Estimated by a model fitted to DFT

{"compound": "4H-SiC", "system": "S–Cl complex (S_C–Cl_i)", "method": "ML-predicted HSE06 hybrid DFT", "remark": "shallow levels aren't counted", "transition level above valence band (+1/0) [eV]": 2.81}
{"compound": "ZnTe", "space_group": "F-43m", "system": "Hf on Zn's site next to Si on Zn's site", "method": "surrogate HSE06 hybrid DFT", "remark": "shallow levels aren't counted", "transition level above valence band (+2/0) [eV]": 1.43}
{"compound": "cassiterite (SnO2)", "system": "B–K complex (BSn–KSn)", "method": "ML-HSE06 hybrid DFT", "remark": "shallow levels aren't counted", "transition level above valence band (+1/0) [eV]": 0.51}
{"compound": "cubic Y2O3", "space_group": "Ia-3", "system": "In–Zr complex (InY–ZrY)", "method": "ML-predicted HSE06 hybrid DFT", "remark": "shallow levels aren't counted", "transition level above valence band (+1/-1) [eV]": 4.98}
{"compound": "monoclinic ZrO2", "space_group": "P2_1/c", "system": "Cu–Sr complex (CuZr–SrZr)", "method": "ML-estimated HSE06 hybrid DFT", "remark": "shallow levels aren't counted", "transition level above valence band (-4/-5) [eV]": 3.58}
{"compound": "Si", "system": "Li–Si complex (Li_i–Si_i)", "method": "surrogate HSE06 hybrid DFT", "remark": "shallow levels aren't counted", "transition level above valence band (+1/0) [eV]": 0.6}
{"compound": "ferroelectric orthorhombic HfO2", "system": "Cu–Mo complex (CuHf–MoHf)", "method": "ML-HSE06 hybrid DFT", "remark": "shallow levels aren't counted", "transition level above valence band (-2/-3) [eV]": 3.83}
{"compound": "α-Al2O3", "system": "S–vacancy complex (SO–VO)", "method": "surrogate HSE06 hybrid DFT", "remark": "shallow levels aren't counted", "transition level above valence band (+1/0) [eV]": 4.27}